Machine-learning estimates, not calculations

Q: What does surrogate DFT-r2SCAN give for Ca migration by the interstitial mechanism in SiC (space group F-43m) (3C, charge +2)?
A: The migration barrier is 2.21 eV.

Task: estimate the estimated DFT-HSE06 result for the As_O-Ti_Hf complex in ferroelectric orthorhombic hafnium(IV) oxide (remark: shallow levels aren't counted).
Answer: transition level above valence band (-1/-2) 4.23 eV